Estimates, from a fitted model

Each compound, then its ML-estimated elastic constant C11 [GPa]
Cu<sub>2</sub>HgCo<sub>2</sub>F<sub>10</sub> 115
TaNi 293
Ti<sub>0.96</sub>Zr<sub>0.04</sub> 160
Ta2GaRu3 390
Ga<sub>13</sub>Lu 101
SrNi<sub>2</sub> [#227] 116
Nb<sub>7</sub>Zr 215
CsYbBr4 29.3